Estimates, from a fitted model

Columns: ML-estimated average atomic volume [Å³/atom]; ML-estimated Debye temperature θ_D [kelvin]; ML-estimated thermal conductivity [W/(m K)]; ML-estimated α_L [10⁻⁶/K]
Ir₂BaP₂O₈ | 13.54 311 3.46 9.8
Tl₂Li₆Sb₃ | 21.8 196 1.53 27.3
Te₁₂H₁₃Fe₂NO₆S₂ | 17.60 190 1.03 19.9
MnAs₂ | 17.56 352 4.77 15.2
MgZn6 (I23) | 15.79 347 55 23.3
WZnSrO₅ | 12.97 349 1.86 11.0
NiSiI₁₂O₆F₆ | 23.7 154 0.93 25.6
Sn₃BeCs₄Se₉ | 34.2 135 0.459 23.7
BSb₂Te₂Cl₄ | 29.6 133 0.81 23.5
SrLaI3.9Se0.1 | 39.1 137 0.53 24.7
Ba₂Rb₂S₃O₁₂ | 15.79 287 1.23 25.2
MoDyNdO₆ (P2₁) | 13.62 377 2.07 8.7
AuF₄NO₂ (P2₁/c) | 13.93 161 1.27 32.5
Cs4Mg2PbI2Br8 | 38.4 125 0.285 34.7
Ba3P5In3 | 28.7 244 1.95 10.9
AgYCaS₃ | 21.8 293 1.43 13.6
MgZn2Hg2S5 | 22.3 234 1.04 5.5
Cs2Zn2Ge6O15 | 15.92 324 2.24 9.4
YbSi₃Bi₂ClO₁₀ | 14.30 370 2.57 7.8
Ag₂CuTe₄As | 28.5 161 0.74 10.2
PtH₈P₄Cl₂N₂O₄ | 12.99 258 1.44 24.3
Ru₆BiGdCa₂ | 18.54 253 9.1 10.7
Cs8RbAl4Ga5P12 | 29.4 215 1.32 19.4
RbLuNb6I18 | 34.9 126 0.79 24.3
Eu₀.₀₁Ba₀.₉₉Pt₂Au | 21.7 180 19.1 11.4
V₂Rb₂Se₃O₁₂ | 15.78 282 1.28 22.9
PtCuNd₂Ba₂O₈ | 14.58 340 1.61 10.8
Mo₃PN₂F₁₅ | 14.98 222 1.36 26.3
Na4SiS4 | 22.1 300 1.30 26.4
Sr3MgOsO6 | 13.49 396 2.62 11.0
Al₂F₁₄Na₂Sr₃ | 13.43 394 2.10 17.8
CuTl₃Ta₂O₁₂ | 12.95 302 2.83 6.2